| Crystal | Space group | Case | Method | Result |
|---|---|---|---|---|
| TaS | R-3m, No. 166 | - | ML-r²SCAN+rVV10 | resistivity times mean free path along best axis 39 ×10⁻¹⁶ Ω m² |
| Pd₆Ir₂Cu | C2/m, No. 12 | - | ML-DFT (r2SCAN) | highest plasma frequency 4.6 eV |
| Ca2Co2WC2O10 | Cm | neutral O vacancy | ML-DFT (r2SCAN) | change of the net moment by a vacancy 0.00 μB |
| MgSc₂S₄ | Pnma, No. 62 | - | ML-r²SCAN + SOC | valence spin splitting 0.0 meV |
| Zr₃Ir₂NiZn₂Si | Amm2, No. 38 | - | ML-DFT (r2SCAN) | interband ε2 (2 eV) 24 |
| Pt4O5 | I41/amd | - | ML-DFT (r2SCAN) | density 13 g/cm³ |
| NaLiSr₂I₆ | R3, No. 146 | - | ML-hybrid DFT (HSE06) | predicted least direct gap with spin-orbit coupling 4.8 eV |
| Nb5WMo4 | P4/mmm | - | ML-DFT (r2SCAN) | reflectance (633 nm) 58 % |
| RuNi | I4₁/amd, No. 141 | - | ML-DFT (r2SCAN) | unscreened plasma energy of free electrons 5.4 eV |
| Mn₂ZnSi | P4/mmm, No. 123 | - | ML-DFT (r2SCAN) | elastic constant (C11) 207 GPa |
| LiAlF₄ | Pbcn, No. 60 | - | ML-DFT (r2SCAN) | vibrational free energy (298 K) 47 meV/atom |
| Ag4BaSi2S7 | Cc | - | ML-DFT (r2SCAN) | strongest infrared line's intensity 779 km/mol |
| BaCaCo₂Sn₄O₁₂ | C2/c, No. 15 | - | ML-r²SCAN+U | electron density of states mass 0.3 m_e |
| Zr₃Sc₆As₇P₂ | R-3m, No. 166 | (0001) face | ML-DFT (r2SCAN) | tensile surface stress averaged over directions -0.4 N/m |
| CaFGaAl₂ | Imm2, No. 44 | - | ML-DFT (r2SCAN) | reflectance (633 nm) 54 % |
| CaAlSiH | P3m1, No. 156 | - | ML-DFT (r2SCAN) | highest polar longitudinal frequency 1330 cm-1 |